Estimates from a network trained on simulations

When Sn10In3Mg8Y4As5 (P-6m2) is calculated with ML-PBEsol, the intrinsic resistivity at 300 K is 45.8 micro-ohm cm.
We ran ML-r²SCAN on BiCu5Pd6 (Cmmm) and found that its intrinsic resistivity at 300 K is 6.1 micro-ohm cm.